Machine-learning estimates, not calculations

With estimated HSE06, we obtain for a nearest-neighbor Mo_Hf–Ti_Hf pair in monoclinic hafnium oxide (space group P21/c) (remark: shallow levels aren't counted) a transition level above valence band (+1/0) of 3.26 eV.

With estimated HSE06, we obtain for a nearest-neighbor Ge_Al–Mg_Al pair in theta-alumina a binding energy (positive if they attract) (Ge_Al(+1) + Mg_Al(-1) → Ge_Al–Mg_Al(0)) of 0.6 eV.

With ML-estimated HSE06, we obtain for Hf on Ga's site next to interstitial Li in wurtzite GaN (space group P63mc) a binding energy (positive if they attract) (Fermi level at the conduction band's bottom) of -0.39 eV.

With ML-predicted HSE06, we obtain for a nearest-neighbor B_In–Sn_In pair in bixbyite indium oxide (space group Ia-3) a binding energy (positive if they attract) (B_In(0) + Sn_In(+1) → B_In–Sn_In(+1)) of 0.07 eV.

With ML-HSE06, we obtain for a nearest-neighbor F_C–F_Si pair in 4H-silicon carbide (remark: shallow levels aren't counted) a transition level above valence band (+2/+1) of 1.36 eV.

With ML-predicted HSE06, we obtain for a nearest-neighbor Cl_O–Be_i pair in monoclinic zirconia a binding energy (positive if they attract) (Cl_O(+1) + Be_i(+2) → Cl_O–Be_i(+3)) of -0.17 eV.

With ML-r2SCAN, we obtain for As migration by the vacancy mechanism in C (space group Fd-3m) (diamond-cubic, on C's site, paired with a vacancy of C, charge 0) a migration barrier of 8.3 eV.

Calculations on a nearest-neighbor Ni_i–O_i pair in zinc-blende boron nitride with surrogate HSE06 (remark: shallow levels aren't counted) yield a transition level above valence band (0/-1) of 4.44 eV.

With ML-estimated HSE06, we obtain for Mg on Ga's site next to Nb on Ga's site in beta-Ga2O3 (space group C2/m) a binding energy (positive if they attract) (Mg_Ga(-1) + Nb_Ga(0) → Mg_Ga–Nb_Ga(-1)) of 0.06 eV.

With estimated HSE06, we obtain for a nearest-neighbor C_Ga–In_Ga pair in zinc-blende gallium arsenide (space group F-43m) (remark: shallow levels aren't counted) a transition level above valence band (+1/-1) of 1.26 eV.

Calculations on interstitial He diffusion in zinc-blende indium phosphide (space group F-43m) (charge state 0) with surrogate r2SCAN yield a migration barrier of 0.8 eV.

With ML-estimated HSE06, we obtain for a nearest-neighbor Sn_Ge–K_i pair in rutile germanium dioxide a binding energy (positive if they attract) (Fermi level at the valence band's top) of 0.05 eV.

With surrogate HSE06, we obtain for a nearest-neighbor Ge_Zn–Ta_Zn pair in B4 zinc oxide (remark: shallow levels aren't counted) a transition level below conduction band (+2/+1) of 0.43 eV.

Calculations on Ge on Al's site next to interstitial C in wurtzite AlN (space group P63mc) with ML-predicted HSE06 (remark: shallow levels aren't counted) yield a transition level above valence band (+3/+2) of 1.03 eV.

With surrogate HSE06, we obtain for a nearest-neighbor Fe_i–Na_i pair in diamond cubic silicon (space group Fd-3m) a binding energy (positive if they attract) (between neutral defects) of 0.15 eV.

Calculations on a nearest-neighbor Cd_Zn–Hf_In pair in IGZO (InGaZnO4) (space group P2/m) (ordered alloy phase) with ML-predicted HSE06 yield a binding energy (positive if they attract) (Cd_Zn(0) + Hf_In(+1) → Cd_Zn–Hf_In(+1)) of 0.13 eV.

Calculations on a nearest-neighbor Ag_Si–Na_i pair in α-quartz silica with surrogate HSE06 yield a binding energy (positive if they attract) (between neutral defects) of 7.5 eV.

Calculations on a nearest-neighbor N_O–Li_i pair in rhombohedral lanthanum aluminate with ML-HSE06 (remark: shallow levels aren't counted) yield a transition level below conduction band (+5/+4) of 4.89 eV.

With surrogate HSE06, we obtain for a nearest-neighbor C_O–Te_O pair in hexagonal lanthanum oxide a binding energy (positive if they attract) (C_O(+2) + Te_O(0) → C_O–Te_O(+2)) of 1.6 eV.